Estimated by a model fitted to DFT

crystal & space group & system & method & result \\
\hline
diamond & - & As on C's site next to Ga on C's site & ML-HSE06 & binding energy of the complex formed via As_C(+1) + Ga_C(+1) → As_C–Ga_C(+2) 0.09 eV \\
2H-WSe2 & P63/mmc & P on Se's site next to Si on W's site & ML-HSE06 & binding energy for E_F pinned at the conduction band's bottom -1.02 eV \\
Cu2O & Pn-3m & nearest-neighbor pair of a Ti atom occupying a Cu site and Br on the O site & ML-estimated HSE06 & binding energy, neutral complex from neutral partners 1.61 eV \\
3C-SiC & - & B at a site normally held by C with one Mn atom in an interstitial position as its nearest neighbour & surrogate HSE06 & complex binding energy with E_F at the conduction band's bottom 0.75 eV \\
monoclinic Ga2O3 & - & Hf-on-Ga substitution next to Li at an interstitial site & ML-estimated HSE06 & binding energy for all-neutral constituents -0.39 eV \\
monoclinic HfO2 & - & single As atom replacing Hf and In occupying one Hf site side by side & ML-predicted HSE06 & complex binding energy, As_Hf(-3) + In_Hf(-1) → As_Hf–In_Hf(-4) -0.38 eV \\
germanium & - & Ag-on-Ge substitution as a nearest neighbour of one Bi atom in place of a host Ge atom & estimated HSE06 & binding energy (positive if they attract) (Ag_Ge(-1) + Bi_Ge(+1) → Ag_Ge–Bi_Ge(0)) 0.61 eV \\
zinc-blende GaAs & - & Si_As substitution beside a Fe_Ga substitution & ML-HSE06 & binding energy (positive if they attract) (Fe_Ga(0) + Si_As(-1) → Fe_Ga–Si_As(-1)) 0.09 eV \\
HfZrO4 & Pc & Ca_Zr-O_i pair, an ordered alloy & estimated HSE06 & binding energy (positive if they attract) (Ca_Zr(-2) + O_i(-2) → Ca_Zr–O_i(-4)) 0.01 eV \\
α-quartz SiO2 & P3221 & interstitial K next to interstitial vanadium (V, which isn't a vacancy) & ML-predicted HSE06 & binding energy (positive if they attract) (K_i(+1) + vanadium_i(+2) → K_i–vanadium_i(+3)) -1.33 eV \\
c-Si & - & Na_i interstitial beside Bi on the Si site & surrogate HSE06 & binding energy with the Fermi level at the conduction band's bottom 0.18 eV \\
zinc-blende InP & - & Ga at an In site next to a S atom occupying a P site & estimated HSE06 & energy lowering upon pairing, Ga_In(0) + S_P(+1) → Ga_In–S_P(+1) -0.03 eV \\